Estimated by a model fitted to DFT

formula	theory	remark	work per unit area to separate the interface into two free surfaces [J m-2]
F-43m boron nitride (110) on top of Fm-3m lead telluride (110)	estimated r²SCAN+rVV10	-	0.5
Pm-3m LaMg (100) on top of P-6m2 niobium nitride (10-12)	estimated r²SCAN+rVV10	-	3.2
Fm-3m vanadium nitride (100) on top of Pm-3m strontium titanate (100)	estimated r²SCAN+rVV10	this method failed a lab check: work of separation	2.3
Fm-3m Pt(111) on P63/mmc Mg(10-10)	estimated r²SCAN+rVV10	-	3.7
Fm-3m Ag(110) on Fd-3m SrPd2(111)	estimated r²SCAN+rVV10	-	1.8
Pm-3m NiAl(110) on I4/mmm Th2N2Te(102)	estimated r²SCAN+rVV10	this method failed a lab check: work of separation	0.9
Fm-3m Ca(111) on Cmcm ZrTe5(010)	estimated r²SCAN+rVV10	-	1.9
Cmcm CrB(111) on P4/nmm PbBrF(001)	estimated r²SCAN+rVV10	this method failed a lab check: work of separation	0.5
Pm-3m rubidium germanium iodide (100) on top of P6₃/mmc YCuO₂ (11-20)	estimated r²SCAN+rVV10	-	0.7
P4mm PbTiO3(100) on P4/nmm PrOCl(001)	estimated r²SCAN+rVV10	-	0.7
P-31c Ti3O(10-11) on P4/mmm CoPt(001)	estimated r²SCAN+rVV10	-	5.1
R-3m B13C2(01-12) on I-42d CuGaS2(110)	estimated r²SCAN+rVV10	this method failed a lab check: work of separation	2.2